A fitted model's guesses for possibly hypothetical materials

## ZnS0.3125Te0.6875/CdS on InP(001)
ML-HSE06 + SOC results
remark: this method failed a lab check
VBO (first layer − the second layer): 1.23 eV

## amorphous Al79La21 oxide
ML-r²SCAN+rVV10 results
remark: a learned potential made the glass
ρ: 4.01 g/cm^3